1. a-Si0.53La0.41Y0.06O1.56N0.14: an ML model of a learned potential mass density ρm 4.43 g/cc
2. a-(SiO2)0.546(MgO)0.361(Sc2O3)0.093: an ML model of a learned potential mass density ρm 2.74 g/cc
3. a-Si0.57Ta0.22La0.21O1.13N0.58: an ML model of a learned potential mass density ρm 4.91 g/cc
4. amorphous Y52Si40Ti8 oxynitride with 14% N: an ML model of a learned potential mass density ρm 4.13 g/cc
5. amorphous Sc51As40Al9 oxynitride with 17% N: an ML model of a learned potential mass density ρm 3.98 g/cc
6. a-Si21Sb33Te25Se21 (at.%): an ML model of a learned potential mass density ρm 4.69 g/cc
7. a-Ga15Ta7Te66Se12 (at.%): an ML model of a learned potential mass density ρm 5.44 g/cc
8. a-Ge29Sb4Te51Se16 (at.%): an ML model of a learned potential mass density ρm 5.12 g/cc
9. a-Ge20Si14As19S47 (at.%): an ML model of a learned potential mass density ρm 2.89 g/cc
10. a-Si0.67Ti0.33O1.08N0.61: an ML model of a learned potential mass density ρm 3.06 g/cc
11. a-Si0.72Al0.28O0.93N0.62: an ML model of a learned potential mass density ρm 2.73 g/cc
12. amorphous As96Sc4 oxynitride with 20% N: an ML model of a learned potential mass density ρm 3.92 g/cc
13. a-Se70Si30: an ML model of a learned potential mass density ρm 3.08 g/cc
14. a-Ge29As16Se10S45 (at.%): an ML model of a learned potential mass density ρm 3.34 g/cc
15. a-(Y2O3)0.252(SiO2)0.519(Al2O3)0.23: an ML model of a learned potential mass density ρm 3.53 g/cc
16. amorphous Sb17Si33Se34S16: an ML model of a learned potential mass density ρm 3.39 g/cc
17. a-Ga10Ge5As11Se66S8 (at.%): an ML model of a learned potential mass density ρm 4.12 g/cc
18. a-Si16As24Te15Se45 (at.%): an ML model of a learned potential mass density ρm 3.94 g/cc
19. a-Al0.35Y0.33Si0.32O1.31N0.23: an ML model of a learned potential mass density ρm 3.67 g/cc
20. a-Ta0.65Si0.35O1.9N0.28: an ML model of a learned potential mass density ρm 5.44 g/cc
21. a-(Al2O3)0.431(SiO2)0.54(La2O3)0.029: an ML model of a learned potential mass density ρm 2.79 g/cc
22. amorphous Si39Sc38Al23 oxide: an ML model of a learned potential mass density ρm 2.93 g/cc
23. a-(TeO2)0.49(SrO)0.38(MgO)0.13: an ML model of a learned potential mass density ρm 4.46 g/cc
24. amorphous Si55Mg29Sr16 oxynitride with 15% N: an ML model of a learned potential mass density ρm 3.02 g/cc
25. a-SiO2–Sc2O3 (97.4 mol% SiO2, 2.6 mol% Sc2O3): an ML model of a learned potential mass density ρm 2.22 g/cc
26. a-Si0.37Sr0.32La0.31O1.11N0.28: an ML model of a learned potential mass density ρm 4.56 g/cc
27. a-Ga2O3–Al2O3 (74 mol% Ga2O3, 26 mol% Al2O3): an ML model of a learned potential mass density ρm 3.97 g/cc
28. amorphous Si31Ge17S52: an ML model of a learned potential mass density ρm 2.17 g/cc
29. amorphous Al51Ti28Si13Mg8 oxide: an ML model of a learned potential mass density ρm 3.20 g/cc
30. a-(MgO)0.642(Al2O3)0.258(SiO2)0.101: an ML model of a learned potential mass density ρm 2.85 g/cc
31. amorphous Ta40As31La29 oxide: an ML model of a learned potential mass density ρm 5.95 g/cc
32. a-Ge19Si10As28Se6S37 (at.%): an ML model of a learned potential mass density ρm 3.28 g/cc